Machine-learning estimates, not calculations

ML-estimated r2SCAN+rVV10 predicts that Im-3m Mo(111) on I41md NbP(103) has an ideal work of separation (W$_{sep}$) of 3.6 J/m^2.
ML-estimated r2SCAN+rVV10 predicts that the NbB(010) [Cmcm]/SnO$_{2}$(100) [P4$_{2}$/mnm] interface (remark: this method failed a lab check: work of separation) has an ideal work of separation (W$_{sep}$) of 3.9 J/m^2.
ML-estimated r2SCAN+rVV10 gives rhombohedral BaSnF6(11-20) deposited on hexagonal LaSeF(0001) an ideal work of separation (W$_{sep}$) of 0.8 J/m^2.
ML-estimated r2SCAN+rVV10 predicts that the Zr$_{3}$O(0001) [R$\bar{3}$c]/Ti$_{2}$O(0001) [P$\bar{3}$m1] interface has an ideal work of separation (W$_{sep}$) of 4.2 J/m^2.
ML-estimated r2SCAN+rVV10 predicts that R-3m KYS2(0001) on P42/nmc HfO2(100) has an ideal work of separation (W$_{sep}$) of 0.3 J/m^2.
ML-estimated r2SCAN+rVV10 predicts that the TaB$_{2}$(0001) [P6/mmm]/AlN(11$\bar{2}$0) [P6$_{3}$mc] interface (remark: this method failed a lab check: work of separation) has an ideal work of separation (W$_{sep}$) of 2.7 J/m^2.
ML-estimated r2SCAN+rVV10 predicts that the K(111) [Im$\bar{3}$m]/Mg$_{2}$Ge(111) [Fm$\bar{3}$m] interface (remark: this method failed a lab check: work of separation) has an ideal work of separation (W$_{sep}$) of 0.5 J/m^2.
ML-estimated r2SCAN+rVV10 predicts that P42/mnm TiO2(100) on P3121 BeF2(10-10) has an ideal work of separation (W$_{sep}$) of 1.5 J/m^2.
ML-estimated r2SCAN+rVV10 gives the NdPt$_{2}$(100) [Fd$\bar{3}$m]/PbTiO$_{3}$(100) [Pm$\bar{3}$m] interface (remark: this method failed a lab check: work of separation) an ideal work of separation (W$_{sep}$) of 2.8 J/m^2.
ML-estimated r2SCAN+rVV10 predicts that the MoO$_{2}$(100) [P4$_{2}$/mnm]/Cu$_{2}$ZnGeSe$_{4}$(101) [I$\bar{4}$2m] interface (remark: this method failed a lab check: work of separation) has an ideal work of separation (W$_{sep}$) of 0.3 J/m^2.
ML-estimated r2SCAN+rVV10 gives the CuGaSe$_{2}$(110) [I$\bar{4}$2d]/RbSmSe$_{2}$(10$\bar{1}$1) [R$\bar{3}$m] interface an ideal work of separation (W$_{sep}$) of 0.4 J/m^2.
ML-estimated r2SCAN+rVV10 predicts that CuZn(110) on top of Ta-ended ε-Fe2N-structured Ta$_{2}$N(0001) (remark: this method has passed no lab check, and failed one on pairs that react) has a separation work of 4.2 J/m^2.
ML-estimated r2SCAN+rVV10 gives the GeTe(111) [Fm$\bar{3}$m]/Bi$_{2}$Se$_{3}$O$_{10}$(100) [C2/c] interface an ideal work of separation (W$_{sep}$) of 0.3 J/m^2.
ML-estimated r2SCAN+rVV10 gives the PdGa(100) [P2$_{1}$3]/GeAsSe(001) [Pnna] interface (remark: this method failed a lab check: work of separation) an ideal work of separation (W$_{sep}$) of 0.8 J/m^2.
ML-estimated r2SCAN+rVV10 predicts that Rh(001) on top of C49-structured HfSi$_{2}$(111) (remark: this method has passed no lab check, and failed one on pairs that react) has a separation work of 5.1 J/m^2.
ML-estimated r2SCAN+rVV10 gives the HfSi(001) [Pnma]/Ba$_{2}$ZnSb$_{2}$(010) [Ibam] interface (remark: this method failed a lab check: work of separation) an ideal work of separation (W$_{sep}$) of 0.9 J/m^2.
ML-estimated r2SCAN+rVV10 gives Fm-3m Ir(100) on Cmcm MgTi2O5(001) (remark: this method failed a lab check: work of separation) an ideal work of separation (W$_{sep}$) of 1.5 J/m^2.
ML-estimated r2SCAN+rVV10 predicts that the Hf(0001) [P6$_{3}$/mmc]/SrAg$_{5}$(10$\bar{1}$0) [P6/mmm] interface has an ideal work of separation (W$_{sep}$) of 2.6 J/m^2.
ML-estimated r2SCAN+rVV10 gives the CoSi(100) [P2$_{1}$3]/Cu$_{2}$CdSnTe$_{4}$(001) [I$\bar{4}$2m] interface (remark: this method failed a lab check: work of separation) an ideal work of separation (W$_{sep}$) of 1.5 J/m^2.
ML-estimated r2SCAN+rVV10 gives R-3 Mo3Te4(10-11) on C2/m Ta2Te3(20-1) an ideal work of separation (W$_{sep}$) of 0.3 J/m^2.
ML-estimated r2SCAN+rVV10 gives the PdS(001) [P4$_{2}$/m]/NiF$_{2}$(100) [P4$_{2}$/mnm] interface an ideal work of separation (W$_{sep}$) of 0.5 J/m^2.
ML-estimated r2SCAN+rVV10 predicts that P-62m TaN(10-11) on Fd-3m Si(100) (remark: this method failed a lab check: work of separation) has an ideal work of separation (W$_{sep}$) of 2.5 J/m^2.
ML-estimated r2SCAN+rVV10 gives the Pt(110) [Fm$\bar{3}$m]/Co$_{2}$MnGe(110) [Fm$\bar{3}$m] interface an ideal work of separation (W$_{sep}$) of 4.6 J/m^2.
ML-estimated r2SCAN+rVV10 predicts that the Tl(10$\bar{1}$1) [P6$_{3}$/mmc]/K$_{3}$Bi(0001) [P6$_{3}$/mmc] interface (remark: this method failed a lab check: work of separation) has an ideal work of separation (W$_{sep}$) of 0.6 J/m^2.